Crystal  Theory  Remark  Result
junction between La₀.₅Bi₀.₅ScO₃ and Ba₀.₅Sr₀.₅ZrO₃, (001) orientation, at the in-plane lattice constant of SrHf₀.₅Ge₀.₅O₃  an ML model of a dielectric-dependent hybrid + spin-orbit coupling  this method failed a lab check  CBM of Ba₀.₅Sr₀.₅ZrO₃ relative to La₀.₅Bi₀.₅ScO₃ 0.44 eV
junction between β-Al₀.₅In₀.₂₅Ga₁.₂₅O₃ and β-AlIn₀.₅Ga₀.₅O₃, (001) orientation, at the in-plane lattice constant of β-Al₁.₂₅Ga₀.₇₅O₃  an ML model of a dielectric-dependent hybrid + spin-orbit coupling  this method failed a lab check  CBM of β-AlIn₀.₅Ga₀.₅O₃ relative to β-Al₀.₅In₀.₂₅Ga₁.₂₅O₃ -0.13 eV
LaScO3/Ba0.5Ca0.5TiO3 on CaSnO3(001)  an ML model of a dielectric-dependent hybrid + spin-orbit coupling  this method failed a lab check  CBM of Ba₀.₅Ca₀.₅TiO₃ relative to LaScO₃ -2.71 eV
junction between CaTiO₃ and SrSn₀.₂₅Ti₀.₇₅O₃, (001) orientation, at the in-plane lattice constant of SrTiO₃  an ML model of a dielectric-dependent hybrid + spin-orbit coupling  this method failed a lab check  CBM of SrSn₀.₂₅Ti₀.₇₅O₃ relative to CaTiO₃ -0.16 eV
junction between KTa₀.₅Nb₀.₅O₃ and La₀.₅Bi₀.₅Al₀.₂₅Sc₀.₇₅O₃, (001) orientation, at the in-plane lattice constant of KNbO₃  an ML model of a dielectric-dependent hybrid + spin-orbit coupling  this method failed a lab check  CBM of La₀.₅Bi₀.₅Al₀.₂₅Sc₀.₇₅O₃ relative to KTa₀.₅Nb₀.₅O₃ 1.31 eV
SrSnO3/LaGaO3 on SrTiO3(001)  an ML model of a dielectric-dependent hybrid + spin-orbit coupling  this method failed a lab check  CBM of LaGaO₃ relative to SrSnO₃ 1.69 eV
junction between β-Al₀.₂₅In₀.₂₅Ga₁.₅O₃ and β-Al₀.₅Ga₁.₅O₃, (010) orientation, at the in-plane lattice constant of β-AlGaO₃  an ML model of a dielectric-dependent hybrid + spin-orbit coupling  this method failed a lab check  CBM of β-Al₀.₅Ga₁.₅O₃ relative to β-Al₀.₂₅In₀.₂₅Ga₁.₅O₃ 0.57 eV
junction between CaSnO₃ and BiGa₀.₅In₀.₅O₃, (001) orientation, at the in-plane lattice constant of LaAl₀.₇₅Sc₀.₂₅O₃  an ML model of a dielectric-dependent hybrid + spin-orbit coupling  this method failed a lab check  CBM of BiGa₀.₅In₀.₅O₃ relative to CaSnO₃ 0.02 eV
junction between β-Al₀.₇₅In₀.₅Ga₀.₇₅O₃ and β-Al₀.₇₅In₀.₂₅GaO₃, (010) orientation, at the in-plane lattice constant of β-Al₁.₂₅Ga₀.₇₅O₃  an ML model of a dielectric-dependent hybrid + spin-orbit coupling  this method failed a lab check  CBM of β-Al₀.₇₅In₀.₂₅GaO₃ relative to β-Al₀.₇₅In₀.₅Ga₀.₇₅O₃ 0.67 eV
junction between La₀.₅Y₀.₅LuO₃ and La₀.₅Bi₀.₅In₀.₅Lu₀.₅O₃, (001) orientation, at the in-plane lattice constant of SrSnO₃  an ML model of a dielectric-dependent hybrid + spin-orbit coupling  this method failed a lab check  CBM of La₀.₅Bi₀.₅In₀.₅Lu₀.₅O₃ relative to La₀.₅Y₀.₅LuO₃ -2.04 eV
junction between NaSbO₃ and NaTa₀.₅Sb₀.₅O₃, (001) orientation, at the in-plane lattice constant of LaGaO₃  an ML model of a dielectric-dependent hybrid + spin-orbit coupling  this method failed a lab check  CBM of NaTa₀.₅Sb₀.₅O₃ relative to NaSbO₃ 2.07 eV
junction between SrSnO₃ and LaScO₃, (001) orientation, at the in-plane lattice constant of La₀.₅Bi₀.₅AlO₃  an ML model of a dielectric-dependent hybrid + spin-orbit coupling  this method failed a lab check  CBM of LaScO₃ relative to SrSnO₃ 2.17 eV
junction between BaTiO₃ and La₀.₅Y₀.₅ScO₃, (001) orientation, at the in-plane lattice constant of K₀.₅Na₀.₅Ta₀.₅Nb₀.₅O₃  an ML model of a dielectric-dependent hybrid + spin-orbit coupling  this method failed a lab check  CBM of La₀.₅Y₀.₅ScO₃ relative to BaTiO₃ 2.92 eV
CaHfO3/LaAlO3 on BaTiO3(001)  an ML model of a dielectric-dependent hybrid + spin-orbit coupling  this method failed a lab check  CBM of LaAlO₃ relative to CaHfO₃ -0.96 eV
KNbO3/AgTa0.25Sb0.75O3 on K0.5Ag0.5NbO3(001)  an ML model of a dielectric-dependent hybrid + spin-orbit coupling  this method failed a lab check  CBM of AgTa₀.₂₅Sb₀.₇₅O₃ relative to KNbO₃ -0.38 eV
junction between BaSn₀.₅Ge₀.₅O₃ and LaScO₃, (001) orientation, at the in-plane lattice constant of SrTiO₃  an ML model of a dielectric-dependent hybrid + spin-orbit coupling  this method failed a lab check  CBM of LaScO₃ relative to BaSn₀.₅Ge₀.₅O₃ 3.95 eV
junction between La₀.₅Bi₀.₅InO₃ and Sr₀.₅Ca₀.₅Sn₀.₂₅Ti₀.₇₅O₃, (001) orientation, at the in-plane lattice constant of NdGaO₃  an ML model of a dielectric-dependent hybrid + spin-orbit coupling  this method failed a lab check  CBM of Sr₀.₅Ca₀.₅Sn₀.₂₅Ti₀.₇₅O₃ relative to La₀.₅Bi₀.₅InO₃ -1.00 eV
La0.5Bi0.5Al0.25Sc0.75O3/Y0.5Bi0.5Al0.25Sc0.75O3 on BaSnO3(001)  an ML model of a dielectric-dependent hybrid + spin-orbit coupling  this method failed a lab check  CBM of Y₀.₅Bi₀.₅Al₀.₂₅Sc₀.₇₅O₃ relative to La₀.₅Bi₀.₅Al₀.₂₅Sc₀.₇₅O₃ 0.40 eV
β-Al0.25In0.25Ga1.5O3/β-Al1.5Ga0.5O3 on β-Ga2O3(010)  an ML model of a dielectric-dependent hybrid + spin-orbit coupling  this method failed a lab check  CBM of β-Al₁.₅Ga₀.₅O₃ relative to β-Al₀.₂₅In₀.₂₅Ga₁.₅O₃ 1.47 eV
junction between PbZr₀.₅Ti₀.₅O₃ and KTaO₃, (001) orientation, at the in-plane lattice constant of SrTiO₃  an ML model of a dielectric-dependent hybrid + spin-orbit coupling  this method failed a lab check  CBM of KTaO₃ relative to PbZr₀.₅Ti₀.₅O₃ -0.43 eV
junction between LaAlO₃ and KTaO₃, (001) orientation, at the in-plane lattice constant of SrTiO₃  an ML model of a dielectric-dependent hybrid + spin-orbit coupling  this method failed a lab check  CBM of KTaO₃ relative to LaAlO₃ -1.79 eV
junction between BaSn₀.₂₅Ti₀.₇₅O₃ and BaSn₀.₅Ge₀.₅O₃, (001) orientation, at the in-plane lattice constant of SrZr₀.₇₅Hf₀.₂₅O₃  an ML model of a dielectric-dependent hybrid + spin-orbit coupling  this method failed a lab check  CBM of BaSn₀.₅Ge₀.₅O₃ relative to BaSn₀.₂₅Ti₀.₇₅O₃ -1.60 eV
β-Al0.5In0.5GaO3/β-Ga2O3 on β-Al0.25Ga1.75O3(001)  an ML model of a dielectric-dependent hybrid + spin-orbit coupling  this method failed a lab check  CBM of β-Ga₂O₃ relative to β-Al₀.₅In₀.₅GaO₃ 0.08 eV
junction between PbSn₀.₇₅Ti₀.₂₅O₃ and NaNbO₃, (001) orientation, at the in-plane lattice constant of AgTaO₃  an ML model of a dielectric-dependent hybrid + spin-orbit coupling  this method failed a lab check  CBM of NaNbO₃ relative to PbSn₀.₇₅Ti₀.₂₅O₃ -0.77 eV
junction between β-Al₁.₅Ga₀.₅O₃ and β-Al₀.₇₅In₀.₂₅GaO₃, (001) orientation, at the in-plane lattice constant of β-Ga₂O₃  an ML model of a dielectric-dependent hybrid + spin-orbit coupling  this method failed a lab check  CBM of β-Al₀.₇₅In₀.₂₅GaO₃ relative to β-Al₁.₅Ga₀.₅O₃ -0.83 eV
junction between BiScO₃ and SrTiO₃, (001) orientation, at the in-plane lattice constant of SrTiO₃  an ML model of a dielectric-dependent hybrid + spin-orbit coupling  this method failed a lab check  CBM of SrTiO₃ relative to BiScO₃ -0.76 eV
β-Ga2O3/β-AlGaO3 on β-Al0.5In0.5GaO3(010)  an ML model of a dielectric-dependent hybrid + spin-orbit coupling  this method failed a lab check  CBM of β-AlGaO₃ relative to β-Ga₂O₃ 1.00 eV
AgNbO3/PbSn0.5Ti0.5O3 on PrScO3(001)  an ML model of a dielectric-dependent hybrid + spin-orbit coupling  this method failed a lab check  CBM of PbSn₀.₅Ti₀.₅O₃ relative to AgNbO₃ 0.91 eV
junction between AgNbO₃ and KTaO₃, (001) orientation, at the in-plane lattice constant of RbSbS₃  an ML model of a dielectric-dependent hybrid + spin-orbit coupling  this method failed a lab check  CBM of KTaO₃ relative to AgNbO₃ 0.61 eV
LaGaO3/BaZrO3 on SrZrO3(001)  an ML model of a dielectric-dependent hybrid + spin-orbit coupling  this method failed a lab check  CBM of BaZrO₃ relative to LaGaO₃ -0.20 eV
junction between AgTa₀.₅Nb₀.₅O₃ and SrHf₀.₇₅Sn₀.₂₅O₃, (001) orientation, at the in-plane lattice constant of PbGeO₃  an ML model of a dielectric-dependent hybrid + spin-orbit coupling  this method failed a lab check  CBM of SrHf₀.₇₅Sn₀.₂₅O₃ relative to AgTa₀.₅Nb₀.₅O₃ 2.85 eV
β-Ga2O3/β-AlYO3 on β-In0.25Ga1.75O3(001)  an ML model of a dielectric-dependent hybrid + spin-orbit coupling  this method failed a lab check  CBM of β-AlYO₃ relative to β-Ga₂O₃ 2.05 eV